# Surrogate-model predictions for known or invented materials (not first-principles results)

- R-3m B13C2(01-15) on F-43m AlAs(100): ML-r2SCAN+rVV10 with HSE06 band edges (remark: this method failed a lab check) Schottky barrier to the conduction band 1.16 eV